Surrogate-model predictions

With an ML model of the study of a defect (r2SCAN, against HSE06's band edges), we obtain for the Cl interstitial (Cl(i)) in triclinic ordered In0.5Ga1.5O3 in No. 2 (remark: further charges may be stable) a defect's formation energy in mid-gap, under the growth that favours it of 4.45 eV.

With ML-r2SCAN with HSE06 band edges, we obtain for a Gd atom occupying a Cd lattice site (Gd(Cd)) in cubic BeCd3S4 in No. 215 (in the growth limit that most favours this defect) (remark: further charges may be stable) a formation energy with Fermi level in mid gap of 0.44 eV.

Calculations on the H interstitial (H(i)) in triclinic ordered Hf0.875Ti0.125Se2 in No. 1 with an ML model of the study of a defect (r2SCAN, against HSE06's band edges) (remark: further charges may be stable) yield a defect's formation energy in mid-gap, under the growth that favours it of 0.90 eV.

With ML-r2SCAN with HSE06 band edges, we obtain for a Li atom occupying a Cd lattice site (Li(Cd)) in trigonal CdIn2SiAg2S7 in No. 156 (in the growth limit that most favours this defect) (remark: further charges may be stable) a formation energy with Fermi level in mid gap of 0.09 eV.

With ML-r2SCAN with HSE06 band edges, we obtain for a H atom occupying an O lattice site (H(O)) in orthorhombic Mg2GeO4 in No. 74 (in the growth limit that most favours this defect) (remark: further charges may be stable) a formation energy with Fermi level in mid gap of 0.99 eV.

With ML-r2SCAN with HSE06 band edges, we obtain for an O atom occupying a Te lattice site (O(Te)) in monoclinic ordered AgAlTe0.5S1.5 in No. 5 (in the growth limit that most favours this defect) (remark: further charges may be stable) a formation energy with Fermi level in mid gap of 1.71 eV.

With ML-r2SCAN+rVV10 with HSE06 band edges, we obtain for In on Be's site in HgBe3Te4 in P-43m (in the growth that favours it most) (remark: further charges may be stable) a formation energy with Fermi level in mid gap of 0.73 eV.

With ML-r2SCAN with HSE06 band edges, we obtain for an Al atom occupying a Si lattice site (Al(Si)) in thortveitite-type Lu2Si2O7 (in the growth limit that most favours this defect) (remark: further charges may be stable) a formation energy with Fermi level in mid gap of 0.22 eV.

With ML-r2SCAN with HSE06 band edges, we obtain for a Ge interstitial (Ge(i)) in rhombohedral ordered Mg2Ge0.5Si0.5 in No. 166 (in the growth limit that most favours this defect) (remark: further charges may be stable) a formation energy with Fermi level in mid gap of 2.12 eV.

Calculations on V on Mg's site in Mg2V2O7 in C2/m (in the growth that favours it most) with ML-r2SCAN with HSE06 band edges (remark: further charges may be stable) yield a formation energy with Fermi level in mid gap of -0.75 eV.

Calculations on a vanadium atom occupying a Sn lattice site in stannite SnCdAg2S4 (in the growth limit that most favours this defect) with ML-r2SCAN+rVV10 with HSE06 band edges (remark: further charges may be stable) yield a formation energy with Fermi level in mid gap of 0.82 eV.

With ML-r2SCAN with HSE06 band edges, we obtain for Cl on O's site in RbZn2(HPO4)(PO4) in P-1 (in the growth that favours it most) (remark: further charges may be stable) a formation energy with Fermi level in mid gap of 2.05 eV.

With ML-r2SCAN with HSE06 band edges, we obtain for an Y vacancy (V(Y)) in monoclinic Y2TeS2 in No. 14 (in the growth limit that most favours this defect) (remark: further charges may be stable) a formation energy with Fermi level in mid gap of 1.64 eV.

With ML-r2SCAN with HSE06 band edges, we obtain for an O vacancy (V(O)) in pyrochlore Ti2Tm2O7 (in the growth limit that most favours this defect) (remark: further charges may be stable) a formation energy with Fermi level in mid gap of -1.39 eV.

Calculations on a Mn atom occupying a Sc lattice site (Mn(Sc)) in cubic Sc3YO6 in No. 206 (in the growth limit that most favours this defect) with ML-r2SCAN with HSE06 band edges (remark: further charges may be stable) yield a formation energy with Fermi level in mid gap of 0.68 eV.

With ML-r2SCAN with HSE06 band edges, we obtain for an O interstitial (O(i)) in tetragonal In2Ba3O6 in No. 139 (in the growth limit that most favours this defect) (remark: further charges may be stable) a formation energy with Fermi level in mid gap of 0.75 eV.

With ML-r2SCAN+rVV10 with HSE06 band edges, we obtain for an O atom occupying an As lattice site (O(As)) in triclinic ThIn2MgAs4 in No. 2 (in the growth limit that most favours this defect) (remark: further charges may be stable) a formation energy with Fermi level in mid gap of 2.03 eV.

Calculations on a P atom occupying a Se lattice site (P(Se)) in hexagonal SmCsSe2 in No. 194 with an ML model of the study of a defect (r2SCAN+rVV10, against HSE06's band edges) (remark: further charges may be stable) yield a defect's formation energy in mid-gap, under the growth that favours it of 1.12 eV.

With ML-r2SCAN with HSE06 band edges, we obtain for a F atom occupying an O lattice site (F(O)) in cubic Y2O3 in No. 206 (in the growth limit that most favours this defect) (remark: further charges may be stable) a formation energy with Fermi level in mid gap of -1.51 eV.

With ML-r2SCAN with HSE06 band edges, we obtain for a Cu vacancy (V(Cu)) in monoclinic CdCu2GeSe2S2 in No. 5 (in the growth limit that most favours this defect) (remark: further charges may be stable) a formation energy with Fermi level in mid gap of 0.29 eV.

Calculations on the H interstitial (H(i)) in monoclinic ordered Sc0.125Ga0.875N in No. 8 with an ML model of the study of a defect (r2SCAN, against HSE06's band edges) (remark: further charges may be stable) yield a defect's formation energy in mid-gap, under the growth that favours it of 1.11 eV.

Calculations on a F atom occupying a S lattice site (F(S)) in tetragonal GeS2 in No. 142 (in the growth limit that most favours this defect) with ML-r2SCAN+rVV10 with HSE06 band edges (remark: further charges may be stable) yield a formation energy with Fermi level in mid gap of 1.24 eV.

Calculations on a Li atom occupying a Ca lattice site (Li(Ca)) in weberite Ca2Sb2O7 (in the growth limit that most favours this defect) with ML-r2SCAN with HSE06 band edges (remark: further charges may be stable) yield a formation energy with Fermi level in mid gap of 1.14 eV.

With an ML model of the study of a defect (r2SCAN, against HSE06's band edges), we obtain for Sr on the Li site (Sr(Li)) in orthorhombic PaSr2LiS5 in No. 36 (remark: further charges may be stable) a defect's formation energy in mid-gap, under the growth that favours it of 0.41 eV.